iron platinum (001) [P4/mmm] contact on potassium zinc fluoride (100) [Pm3̄m] by ML-r2SCAN+rVV10 with HSE06 band edges (remark: this method failed a lab check) -> electron barrier 2.2 eV
tetragonal potassium pertechnetate (#88), T = 300 K by ML-DFT-r2SCAN -> isotopically pure lattice thermal conductivity 1.0 W/(m K)
Ga₂AsSb (001)/trinickel silicide interface by ML-DFT-r2SCAN -> interface energy 1.1 J/m²
tetragonal PtRa₉Al₂ intermetallic (#123) by ML-DFT-r2SCAN -> plasma frequency 1.8 eV
amorphous Zr57Mg38Ba5 oxide by ML-r2SCAN+rVV10 (remark: a learned potential made the glass) -> density 4.8 g/cm³
Si₃₁.₈Sr₇.₉O₃₈N₂₂.₃ glass by ML-DFT-r2SCAN (remark: a learned potential made the glass) -> formation energy -2.3 eV/atom
GeV2O5 (Fddd) by ML-r2SCAN+U -> formation energy -2.3 eV/atom
(011̄2) rhombohedral molybdenum difluoride dioxide surface (#161) by ML-r2SCAN+rVV10 -> surface energy 0.2 J/m2
Cu₃Au (111)/calcium zirconate (001) by ML-r2SCAN+rVV10 with HSE06 band edges -> electron barrier 2.1 eV
(001) monoclinic Mg₆ZnAlSbTe₇ surface (#6) by ML-r2SCAN+rVV10 -> surface energy 0.5 J/m2
rhombohedral Co₂AlRh₃S₈ (cobalt aluminum rhodium sulfide) (#166) by ML-r2SCAN+rVV10 -> bulk modulus 111 GPa
cubic Nb₃V intermetallic (#225), (213)-oriented surface by ML-r2SCAN+rVV10 -> work function 3.9 eV
silicon-arsenic-selenium glass (14 at.% Si, 33 at.% As and 53 at.% Se) by an ML model of a learned potential -> density 3.7 g/cm³
monoclinic ordered Li₁.₅Cs₀.₅SO₄ (#14) by ML-DFT-r2SCAN -> hole mass 17 m_e
gallium nitride (0001̄)/RhSn interface by ML-DFT-r2SCAN -> interface energy 1.7 J/m²
MnGeF6 (R-3), (0001) surface, from the bulk band edges by ML-DFT-HSE06 -> ionization energy 9.4 eV
Co3As (Fm-3m), (110) surface by an ML model of the study of adsorption in HSE06 (starting from r2SCAN's structures) -> adsorption energy of N by HSE06 -0.4 eV
amorphous La0.8Ba0.2O1.4 on GaN by ML-r2SCAN with hybrid band edges (remark: a learned potential made the glass; this method failed a lab check) -> electron barrier 1.5 eV
Cs3SrCd2F9 (P-3m1) by ML-DFT-r2SCAN -> predicted band gap 5.1 eV
monoclinic Cu₂BeSnTeS₃ (#7), carriers: holes by ML-HSE06 with spin-orbit coupling where it matters, averaged at 300 K, over all directions -> mean hole mass in HSE06 0.6 mₑ
(101̄) triclinic K₃Ag₂GeWS₇ surface (#1) by ML-r2SCAN+rVV10 -> surface energy 0.3 J/m2
orthorhombic GaSCl (#29) by ML-r2SCAN+rVV10 -> mean electron effective mass 0.5 m_e
C10H11Cl5N2Re (P21/m) by ML-r2SCAN+rVV10 -> mean lattice thermal conductivity with one isotope of each element at 300 K by the Boltzmann equation in r2SCAN 1.0 W/(m K)
Te₁₉.₂B₁₇O₆₃.₈ glass by ML-r2SCAN+rVV10 (remark: a learned potential made the glass) -> Young's modulus 46 GPa
rhombohedral HgTl₂S (mercury thallium sulfide) (#160), (011̄2)-oriented surface by ML-r2SCAN+rVV10 -> surface energy 0.3 J/m2
In₀.₀₆₂₅Al₀.₆₈₇₅Ga₀.₂₅Sb/In₀.₁₈₇₅Al₀.₈₁₂₅As, pseudomorphic on InP(001) by ML-HSE06 with spin–orbit coupling (remark: this method failed a lab check) -> hole barrier from the first layer into the second 1.0 eV
monoclinic Sc₁₇CO₆N₁₀ (#12), neutral missing oxygen atom, μ_O at the O-rich limit by ML-DFT-r2SCAN -> formation energy 6.5 eV
tetragonal CaCd₄P₃ (calcium cadmium phosphide) (#123), (102)-oriented surface by an ML model of the study of adsorption in HSE06 (starting from r2SCAN's structures) -> adsorption energy of O by HSE06 0.2 eV
Fm-3m SrF2(111) on P63mc GaN(10-10) by ML-r2SCAN+rVV10 with HSE06 band edges -> valence offset (film less substrate) -4.1 eV
triclinic Bi₄AsPb₃O₁₂ (#2), lead vacancy diffusion, ion charge: 2, path: the easiest by ML-r2SCAN on a learned potential's paths -> migration barrier 1.8 eV
La on ZnO(0001) by ML-r2SCAN with HSE06 band edges (remark: this method failed a lab check) -> electron barrier -0.1 eV
MgZn3Se4 (P-43m) by ML-r2SCAN+rVV10 (remark: without LO-TO splitting) -> highest zone-center phonon frequency 303 cm-1